Machine-learning estimates, not calculations

Crystal	Space group	Case	Functional	Result
zinc-blende CdTe	-	complex of a vacant Te site and a K interstitial	estimated HSE06	binding energy of the neutral pair 0.4 eV
beta-Ga2O3	C2/m	Ge_Ga substitution paired with lutetium replacing a gallium atom	ML-estimated HSE06	binding energy of the pair in charge state +1 0.03 eV
rhombohedral perovskite LaAlO3	-	one Lu atom in place of a host La atom with Si occupying one La site as its nearest neighbour	surrogate HSE06	fixed-charge binding energy (q = +1) 0.19 eV
α-quartz SiO2	P3221	first-neighbour pair formed by Ge at a site normally held by Si and substitutional Sb on the Si site	ML-HSE06	complex binding energy, Ge_Si(0) + Sb_Si(-1) → Ge_Si–Sb_Si(-1) 0.31 eV
zinc-blende SiGe	F-43m	Ga substituting for Si paired with a Ni interstitial, an ordered alloy	ML-estimated HSE06	complex binding energy with E_F at the conduction band's bottom 0.11 eV
diamond cubic Si	Fd-3m	Cl on the Si sublattice and C on the Si sublattice side by side	ML-predicted HSE06	binding energy for C_Si(0) + Cl_Si(0) → C_Si–Cl_Si(0) 1.24 eV
rutile GeO2	-	complex of Se occupying one O site and an extra F atom between lattice sites at nearest-neighbour separation	ML-predicted HSE06	pair binding energy for a Fermi level at the conduction band's bottom 0.3 eV
β-Si3N4	-	V_N vacancy paired with a vacancy on the Si site	ML-HSE06	binding energy (positive if they attract) (v_N(+1) + v_Si(-2) → v_N–v_Si(-1)) 4.06 eV
monoclinic ZrO2	P21/c	Ge_Zr-Si_Zr pair	surrogate HSE06	binding energy of the neutral pair 0.61 eV
monoclinic HfO2	-	first-neighbour pair formed by N at a site normally held by O and substitutional Sn on the Hf site	ML-predicted HSE06	binding energy (positive if they attract) (N_O(+4) + Sn_Hf(0) → N_O–Sn_Hf(+4)) 0.36 eV
MgO	Fm-3m, cubic	complex formed by nitrogen on the oxygen site and vanadium in an interstitial position	ML-predicted HSE06	binding energy (positive means attraction) for N_O× + vanadium_i•• → (N_O-vanadium_i)•• 2.35 eV
rutile TiO2	P42/mnm	Al replacing a Ti atom next to a F_i interstitial	ML-HSE06	binding energy of the -2 complex 0.05 eV
Si2N2O	Cmc21	In on the Si sublattice directly beside As occupying one Si site	estimated HSE06	binding energy (positive if they attract) (As_Si(+1) + In_Si(0) → As_Si–In_Si(+1)) 0.36 eV
wurtzite BeO	-	Te_O substitutional defect and a vacant Be site side by side	ML-estimated HSE06	binding energy for E_F pinned at the conduction band's bottom 0.47 eV
ZrSiO4	I41/amd	nearest-neighbor pair of substitutional B on the Si sublattice and an Al atom occupying a Si site	ML-HSE06	binding energy (positive if they attract) (Fermi level at the valence band's top) 0.84 eV
4H-SiC	-	nearest-neighbor pair of a Zn atom occupying a Si site and C substituting for Si	estimated HSE06	binding energy of the -1 complex 0.33 eV
zinc-blende GaAs	F-43m	C-on-As substitution immediately neighbouring an interstitial Na atom	surrogate HSE06	fixed-charge binding energy for C_As(-1) + Na_i(+1) → C_As–Na_i(0) 0.25 eV
wurtzite GaN	-	interstitial Be atom next to a single Si atom replacing N	ML-predicted HSE06	reaction energy gain for Si_N(0) + Be_i(+2) → Si_N–Be_i(+2) 0.51 eV
hexagonal La2O3	-	nearest-neighbour pair of interstitial Fe and C substituting for La	estimated HSE06	reaction energy gain for C_La(+1) + Fe_i(+3) → C_La–Fe_i(+4) 0.99 eV
bixbyite In2O3	Ia-3	S_O-W_In complex	ML-estimated HSE06	fixed-charge binding energy (q = +7) -3.09 eV
2H-AlN	-	first-neighbour pair formed by the Sr-on-Al substitution and one Sc atom in place of a host Al atom	ML-estimated HSE06	neutral binding energy 0.06 eV
cubic BN	-	one H atom in an interstitial position directly beside a single Fe interstitial	ML-estimated HSE06	stabilization energy of the pair in Fe_i(+1) + H_i(0) → Fe_i–H_i(+1) 1.62 eV
litharge-type SnO	-	Nb at a Sn site next to a C atom at an interstitial site	surrogate HSE06	binding energy with pair and constituents neutral 0.53 eV
2H-WSe2	P63/mmc	substitutional lithium on the tungsten sublattice paired with a tin atom occupying a tungsten site	ML-predicted HSE06	binding energy (positive if they attract) (Li_W(0) + Sn_W(0) → Li_W–Sn_W(0)) 0.88 eV